According to an ML model of the study of a defect (r2SCAN, against HSE06's band edges), Ga_{Si} in KP3Si2 (space group C2/c, monoclinic) (remark: further charges may be stable) has a defect's formation energy in mid-gap, under the growth that favours it of 0.55 eV. At the ML-DFT-r2SCAN level, Ba6Bi2O11 (space group P1, triclinic) shows a formation energy of -2.31 eV per atom. According to ML-DFT-HSE06, F3O2Zr (space group P-1, triclinic) has an electronic permittivity of 2.31. According to ML-HSE06+SOC, Ga0.3125Al0.6875P/In0.9375Ga0.0625As0.3125P0.6875, coherently strained to (001)-oriented GaAs0.125P0.875 (remark: this method failed a lab check) has a hole barrier from the first layer into the second of -0.95 eV. At the ML-r2SCAN with HSE06 band edges level, Nb3Sb on InP(001) (remark: this method failed a lab check) shows an electron barrier of 0.37 eV. According to ML-r2SCAN+rVV10, amorphous Hf60Ta20Al20 oxide (remark: a learned potential made the glass) has a density of 8.24 g/cm³. According to ML-DFT-r2SCAN, the amorphous SiO2–Nb3Y interface (remark: a learned potential made the glass) has a unrelaxed work of separation of 2.71 J/m². At the ML-r2SCAN+rVV10 level, Hf2S6Ti (space group C2/m, monoclinic) (at 300 K) shows an isotopically pure lattice thermal conductivity of 4.3 W/(m K). According to ML-DFT-r2SCAN, a neutral N vacancy in LaAl2N3 (space group Cmc21) (N-rich) has a formation energy of 4.29 eV. At the ML-r2SCAN+rVV10 level, cesium germanium bromide (CsGeBr3) (space group Pm-3m, cubic) shows a predicted band gap of 0.51 eV. At the ML-DFT-r2SCAN level, crystalline NbTaN2 on amorphous HfO2 (remark: a learned potential made the glass) shows a unrelaxed work of separation of 1.46 J/m². At the ML-DFT-r2SCAN level, the As3ClO6Sn2 (001) surface (space group P21/m, monoclinic) (from the bulk band edges) shows an ionization potential of 5.90 eV. According to an ML model of a dielectric-dependent hybrid+SOC, β-In0.5Al0.5GaO3/β-Ga1.75In0.25O3, coherently strained to (001)-oriented β-Ga2O3 (remark: this method failed a lab check) has a hole barrier from the first layer into the second of 0.21 eV. According to ML-DFT-r2SCAN, Os10Ta3Ti5Zr2 (space group R3m, rhombohedral) has a bulk modulus of 269 GPa. At the ML-DFT-r2SCAN level, As4HgMg (space group F222, orthorhombic) shows an electronic permittivity of 12.9. At the ML-r2SCAN+rVV10 with HSE06 band edges level, I4/mmm Mn3Ga(001) on I-42m Cu2HgSiTe4(001) (remark: this method failed a lab check) shows an electron barrier of 0.37 eV.